* Au3 Pd1 Ti8 (P-62c): ML-DFT (r2SCAN) G-modulus 59 GPa
* Mg1 Rh6 Ti1 (P4/mmm): ML-DFT (r2SCAN) formation energy per atom -0.44 eV/atom
* ErAs/Cd2SeTe(001): ML-DFT (r2SCAN) interface energy per unit area -0.09 J m-2
* LaPt6In6 (Immm): ML-DFT (r2SCAN) formation energy per atom -0.70 eV/atom
* cubic GaN(100) on top of Pd3P2S8(0001): ML-r²SCAN+rVV10 with HSE06 band edges valence band discontinuity ΔEv (positive if higher in the film) -0.05 eV
* TiSi2Bi12Te21 (Cc): ML-r²SCAN+rVV10 electron effective mass m* 0.58 m_0
* Sb9H15IO7 (P21): ML-hybrid DFT (HSE06) estimated band gap 1.64 eV
* Gd2AsO5 (P4/n): ML-DFT (r2SCAN) high-frequency dielectric constant 4.16
* Ag2 Ge2 O7 Rh2 Se1 (P-1): ML-DFT (r2SCAN) hole effective mass mp* 3.03 m_0
* Tm2(CO2)3 (C2/m): ML-DFT (r2SCAN) electron effective mass m* 2.03 m_0
* Al3RhZn2 (Pmmm): ML-DFT (r2SCAN) G-modulus 54 GPa
* junction between Al0.4375Ga0.5625As0.6875P0.3125 and Ga0.6875In0.3125As, coherently strained to (001)-oriented GaAs: ML-HSE06 with spin–orbit coupling (remark: this method failed a lab check) conduction band discontinuity ΔEc (positive if higher in the second layer) -0.54 eV